Estimated by a model fitted to DFT

At the ML-r2SCAN level, the -1 state of La(C) diffusing via V(C) in SiC (3C) shows a rate-limiting migration barrier of 5.45 eV.

At the estimated HSE06 level, a N interstitial beside Mn in place of one Hf atom in monoclinic HfO2 (remark: shallow levels aren't counted) shows a charge transition level (+2/+1) below the conduction band minimum of 4.28 eV.

According to estimated HSE06, the Si-on-Al substitution in the first coordination shell of Sb occupying one Al site in theta-Al2O3 in C2/m has a Fermi-level-dependent binding energy at the conduction band's bottom of 0.7 eV.

According to surrogate HSE06, a Zr vacancy paired with an extra, interstitial Mn atom in monoclinic ZrO2 in P21/c has a binding energy (positive if they attract) (v_Zr(-4) + Mn_i(+3) → v_Zr–Mn_i(-1)) of 5.2 eV.